Output of a DFT surrogate for known or invented materials

Formula  Space group  Theory  Birefringence
PrFe(AsO4)2  I-4m2  ML-hybrid DFT (HSE06)  0.15
BeGeSbP  Cc  ML-hybrid DFT (HSE06)  0.14
Zr₂CoIrSb₂  Pm  ML-r²SCAN and r²SCAN+rVV10  0.02
HfZnCl₆  Fm-3m  ML-hybrid DFT (HSE06)  0.01
Mg₂GeS₄  I-42m  ML-B3LYP, of the electrons alone, at long wavelengths  0.06
Cs₂KCa₂Br₇  I4/mmm  ML-hybrid DFT (HSE06)  0.01
Ba₂GeSe₃  Immm  ML-hybrid DFT (HSE06)  0.60
ordered Sn₀.₅Ge₀.₅Te  Cmc2₁  ML-r²SCAN and r²SCAN+rVV10  0.62